Compound & Space group & System & Method & Remark & Result \\
\hline
Ba2Al8SiTe3S13 & Pc & Se on S's site & an ML model of the study of a defect (r2SCAN, against HSE06's band edges) & further charges may be stable & E$_{f}$(defect) at E$_{F}$ = (E$_{V}$ + E$_{C}$)/2 for the most favorable chemical potentials 0.11 eV \\
CdGa4S7 & C2 & P on S's site & an ML model of the study of a defect (r2SCAN, against HSE06's band edges) & further charges may be stable & E$_{f}$(defect) at E$_{F}$ = (E$_{V}$ + E$_{C}$)/2 for the most favorable chemical potentials 0.99 eV \\
CsF$_{6}$MgRbZn & I4/m, no. 87 & F vacancy defect (v$_\text{F}$), growth conditions most conducive to defect formation & ML-r2SCAN with HSE06 band edges & further charges may be stable & defect formation energy at mid-gap 0.41 eV \\
3C-aluminum nitride & - & Al-site Si (Si$_\text{Al}$) & an ML model of the study of a defect (r2SCAN, against HSE06's band edges) & further charges may be stable & E$_{f}$(defect) at E$_{F}$ = (E$_{V}$ + E$_{C}$)/2 for the most favorable chemical potentials -1.01 eV \\
Ca$_{2}$SiO$_{4}$ (dicalcium silicate) & P2$_{1}$/c, no. 14 & Ca vacancy defect (v$_\text{Ca}$), growth conditions most conducive to defect formation & ML-r2SCAN with HSE06 band edges & further charges may be stable & defect formation energy at mid-gap -0.42 eV \\
SeTe$_{3}$Zn$_{4}$ & P$\bar{4}$3m, no. 215 & Se-site Ge (Ge$_\text{Se}$) & an ML model of the study of a defect (r2SCAN+rVV10, against HSE06's band edges) & further charges may be stable & E$_{f}$(defect) at E$_{F}$ = (E$_{V}$ + E$_{C}$)/2 for the most favorable chemical potentials 1.63 eV \\
AgSe$_{3}$Ta & C2/m, no. 12 & Se vacancy defect (v$_\text{Se}$), growth conditions most conducive to defect formation & ML-r2SCAN with HSE06 band edges & further charges may be stable & defect formation energy at mid-gap 1.33 eV \\
Ba$_{3}$O$_{4}$Sn & Pmn2$_{1}$, no. 31 & Ba-site Ca (Ca$_\text{Ba}$) & an ML model of the study of a defect (r2SCAN, against HSE06's band edges, with one trapped carrier's self-interaction removed) & further charges may be stable & E$_{f}$(defect) at E$_{F}$ = (E$_{V}$ + E$_{C}$)/2 for the most favorable chemical potentials 0.34 eV \\
BS$_{3}$W & R3m, no. 160 & F interstitial defect (F$_\text{i}$) & an ML model of the study of a defect (r2SCAN+rVV10, against HSE06's band edges) & further charges may be stable & E$_{f}$(defect) at E$_{F}$ = (E$_{V}$ + E$_{C}$)/2 for the most favorable chemical potentials 2.19 eV \\
BiS$_{6}$Y$_{3}$ & Pmc2$_{1}$, no. 26 & Bi-site Pb (Pb$_\text{Bi}$) & an ML model of the study of a defect (r2SCAN+rVV10, against HSE06's band edges) & further charges may be stable & E$_{f}$(defect) at E$_{F}$ = (E$_{V}$ + E$_{C}$)/2 for the most favorable chemical potentials 0.06 eV \\
Ac3ScO6 & R-3 & Ac on Sc's site, in the growth that favours it most & ML-r2SCAN with HSE06 band edges & further charges may be stable & defect formation energy at mid-gap 0.71 eV \\
O$_{5}$Pu$_{2}$Zn & Cmcm, no. 63 & native Zn interstitial (Zn$_\text{i}$), growth conditions most conducive to defect formation & ML-r2SCAN with HSE06 band edges & further charges may be stable & defect formation energy at mid-gap 0.23 eV \\
WS$_{2}$ (tungsten disulfide) & P6$_{3}$/mmc, no. 194 & native W interstitial (W$_\text{i}$), growth conditions most conducive to defect formation & ML-r2SCAN+rVV10 with HSE06 band edges & further charges may be stable & defect formation energy at mid-gap 4.86 eV \\
LaO$_{9}$Sb$_{3}$ & Cmcm, no. 63 & O-site N (N$_\text{O}$), growth conditions most conducive to defect formation & ML-r2SCAN with HSE06 band edges & further charges may be stable & defect formation energy at mid-gap 3.88 eV \\
GeInTe$_{3}$ & P$\bar{3}$1m, no. 162 & Te-site I (I$_\text{Te}$), growth conditions most conducive to defect formation & ML-r2SCAN+rVV10 with HSE06 band edges & further charges may be stable & defect formation energy at mid-gap 0.69 eV \\
Ca$_{6}$O$_{8}$Sn & Fm$\bar{3}$m, no. 225 & Sn-site Al (Al$_\text{Sn}$), growth conditions most conducive to defect formation & ML-r2SCAN with HSE06 band edges & further charges may be stable & defect formation energy at mid-gap 0.99 eV \\
BiOCl (bismuth oxychloride) & P4/nmm, no. 129 & Bi-site vanadium, growth conditions most conducive to defect formation & ML-r2SCAN+rVV10 with HSE06 band edges & further charges may be stable & defect formation energy at mid-gap 1.34 eV \\
CuAuSe & Pbcm & N on Se's site, in the growth that favours it most & ML-r2SCAN+rVV10 with HSE06 band edges & further charges may be stable & defect formation energy at mid-gap 3.24 eV \\
GaAs (gallium arsenide) & F$\bar{4}$3m, no. 216 & Ga-site vanadium & an ML model of the study of a defect (r2SCAN, against HSE06's band edges) & further charges may be stable & E$_{f}$(defect) at E$_{F}$ = (E$_{V}$ + E$_{C}$)/2 for the most favorable chemical potentials 1.25 eV \\
Al$_{2}$MgN$_{4}$Si & Pmn2$_{1}$, no. 31 & Mg-site Mn (Mn$_\text{Mg}$) & an ML model of the study of a defect (r2SCAN, against HSE06's band edges) & further charges may be stable & E$_{f}$(defect) at E$_{F}$ = (E$_{V}$ + E$_{C}$)/2 for the most favorable chemical potentials 0.24 eV \\
EuOF (europium oxyfluoride) & R$\bar{3}$m, no. 166 & O vacancy defect (v$_\text{O}$), growth conditions most conducive to defect formation & ML-r2SCAN with HSE06 band edges & further charges may be stable & defect formation energy at mid-gap -0.90 eV \\
BaC$_{6}$N$_{8}$O & Imm2, no. 44 & O vacancy defect (v$_\text{O}$), growth conditions most conducive to defect formation & ML-r2SCAN with HSE06 band edges & further charges may be stable & defect formation energy at mid-gap 1.34 eV \\
GePt$_{2}$S$_{6}$ & C2/m, no. 12 & S-site P (P$_\text{S}$), growth conditions most conducive to defect formation & ML-r2SCAN+rVV10 with HSE06 band edges & further charges may be stable & defect formation energy at mid-gap 1.44 eV \\
S$_{4}$SnZr & Cmc2$_{1}$, no. 36 & S vacancy defect (v$_\text{S}$), growth conditions most conducive to defect formation & ML-r2SCAN+rVV10 with HSE06 band edges & further charges may be stable & defect formation energy at mid-gap 0.91 eV \\
Be$_{6}$Hg$_{3}$P$_{4}$S$_{21}$Zn$_{6}$ & C2/c, no. 15 & Be vacancy defect (v$_\text{Be}$), growth conditions most conducive to defect formation & ML-r2SCAN with HSE06 band edges & further charges may be stable & defect formation energy at mid-gap 0.61 eV \\
HgScON & Pca21 & interstitial H, in the growth that favours it most & ML-r2SCAN with HSE06 band edges & further charges may be stable & defect formation energy at mid-gap 0.52 eV \\
orthorhombic TmGaO$_3$ & Pmm2 & Ga-on-Tm antisite defect, in the growth that favours it most & ML-r2SCAN with HSE06 band edges & further charges may be stable & defect formation energy at mid-gap 1.36 eV \\
O$_{20}$Pr$_{12}$Ti & I23, no. 197 & antisite Ti on the Pr sublattice (Ti$_\text{Pr}$), growth conditions most conducive to defect formation & ML-r2SCAN with HSE06 band edges & further charges may be stable & defect formation energy at mid-gap 0.34 eV \\
CdMg$_{15}$Sb$_{12}$Zn$_{2}$ & Pm, no. 6 & Zn vacancy defect (v$_\text{Zn}$), growth conditions most conducive to defect formation & ML-r2SCAN with HSE06 band edges & further charges may be stable & defect formation energy at mid-gap 0.40 eV \\
AgZnPS4 & Pna21 & N on S's site, in the growth that favours it most & ML-r2SCAN with HSE06 band edges & further charges may be stable & defect formation energy at mid-gap 1.76 eV \\
BaMg6Ge2S8 & Pbcm & Ba vacancy, in the growth that favours it most & ML-r2SCAN with HSE06 band edges & further charges may be stable & defect formation energy at mid-gap 0.18 eV \\